Approximate values from a learned model for materials that may not exist (not simulated directly):

ML-r2SCAN meta-GGA run on Zn in Im-3m, dilute Ag solute finished: solution enthalpy referenced to the pure solute element = 0.3 eV
ML-r2SCAN meta-GGA run on InAl₇Te₁₆O₄₄ in P1 finished: electronic part of the relative permittivity at the r²SCAN level = 4.2
ML-r2SCAN, quasi-harmonic to first order run on Co₂Ni₂Ir₃Pd₃ intermetallic in Cm finished: α_V/3 at 300 K (r2SCAN) = 10 10⁻⁶/K
ML-r2SCAN meta-GGA run on HfIr₃/CdS(0001̄) finished: interfacial energy per unit area (γ_int) = 0.5 J/m²
ML-HSE06 hybrid DFT run on LiAc₂RuO₆ (lithium actinium ruthenium oxide) in C2/m finished: predicted band gap = 2.5 eV
ML-r2SCAN with HSE06 band edges run on HfOs on InAlAs2(110) (remark: this method failed a lab check) finished: φ_Bn = 0.4 eV
an ML model of a learned potential run on glassy GaAsSe (atomic ratio Ga:As:Se = 9:54:37) finished: mass density ρ_m = 4.5 g cm⁻³
ML-r2SCAN with HSE06 band edges run on Be₂Ga₄Ge₅N₁₂ in R3̄m, Al substituting for Be (remark: further charges may be stable) finished: (+/0) defect level above the top of the valence band = 3.3 eV